Estimated by a model fitted to DFT

cubic TaIr3(100) on top of α-Al(111); ML-predicted r²SCAN+rVV10; separation work: 5.65 J m⁻²
α-Ti3AlC2(0001) on top of hexagonal BeO(0001)A; ML-predicted r²SCAN+rVV10 (remark: this method failed a lab check: work of separation); separation work: 3.08 J m⁻²
CsCl-type TbZn(110) on top of cubic AlSb(110); ML-predicted r²SCAN+rVV10 (remark: this method failed a lab check: work of separation); separation work: 1.67 J m⁻²
hexagonal SrPd5(10-10) on top of fcc Pt(100); ML-predicted r²SCAN+rVV10; separation work: 3.37 J m⁻²